Surrogate-model predictions

Task: estimate the ML-DFT-HSE06 result for a nitrogen dopant on an oxygen site adjacent to a lutetium dopant on a hafnium site in polar orthorhombic hafnium dioxide [Pca21, #29].
Answer: binding energy Eb for neutral defects (energy cost of separating the pair) 1.47 eV

Task: estimate the ML-predicted DFT-HSE06 result for a nitrogen interstitial defect adjacent to a tungsten dopant on a zirconium site in monoclinic zirconium oxide [P21/c, #14].
Answer: binding energy Eb for neutral defects (energy cost of separating the pair) 2.14 eV

Q: What does surrogate DFT-HSE06 give for a vacancy of Si next to interstitial vanadium (V, which isn't a vacancy) in 3C-SiC [F-43m]?
A: The binding energy Eb for EF = Ev + Eg/2 (energy cost of separating the pair) is 3.99 eV.

Q: What does estimated DFT-HSE06 give for Y on Ga's site next to interstitial N in wurtzite GaN [P63mc]?
A: The binding energy Eb for Y_Ga⁰ + N_i⁺³ → (Y_Ga-N_i)⁺³ (energy cost of separating the pair) is 0.23 eV.

Q: What does surrogate DFT-HSE06 give for a germanium dopant on an aluminum site adjacent to an arsenic dopant on a nitrogen site in aluminum nitride (AlN)?
A: The binding energy Eb for EF = Ev + Eg/2 (energy cost of separating the pair) is 0.43 eV.

Q: What does estimated DFT-HSE06 give for a niobium dopant on a silicon site adjacent to a carbon dopant on a silicon site in β-silicon nitride [P63/m, #176]?
A: The binding energy Eb for n-type limit, EF = Ec (energy cost of separating the pair) is 0.47 eV.

Q: What does estimated DFT-HSE06 give for Ca on Zr's site next to W on Hf's site in HfZrO4 [Pc] (an ordered alloy)?
A: The binding energy Eb for n-type limit, EF = Ec (energy cost of separating the pair) is -0.91 eV.